Task: estimate the ML-RPBE result for a (0 0 1)-oriented surface of Sr₂LaCuMg₂Mo₂S₁₂ (P2₁, #4).
Answer: hydrogen adsorption energy calculated with the RPBE functional 0.04 eV

Task: estimate the ML-r2SCAN+rVV10 with HSE06 band edges result for CuAu(101) deposited on AlN(101̄0).
Answer: n-type Schottky barrier height 3.32 eV

Q: What does ML-r2SCAN give for a-SiO₂/(Zr,Nb)Ox/a-HfO₂ (Zr:Nb = 75:25 in the interlayer) (remark: a learned potential made the glass; this method failed a lab check; the HfO2 is largely crystalline)?
A: The Vth change is -0.087 V.

Q: What does ML-r2SCAN+rVV10 give for amorphous Ag22Ga22Se56 (remark: a learned potential made the glass)?
A: The formation energy is -0.37 eV per atom.

Task: estimate the ML-DD-RSH-CAM result for interstitial H in Ge(TeO3)2 (P21/c) (remark: further charges may be stable).
Answer: E(+/0) - E_VBM 4.72 eV

Q: What does ML-r2SCAN give for the V-Zn-Ni compound V₁₀Zn₃Ni₃ (P4/mmm, #123) (remark: without LO-TO splitting)?
A: The highest phonon wavenumber at q = 0 (without LO–TO splitting) is 341 cm⁻¹.

Q: What does ML-r2SCAN give for LiCaPO₄ (Aem2, #39)?
A: The predicted bandgap is 6.26 eV.

Q: What does ML-r2SCAN+rVV10 with HSE06 band edges give for a ZnGa₂O₄(100)/SrMg₂Sb₂(0001) heterostructure?
A: The VBM of the film relative to the substrate is -3.68 eV.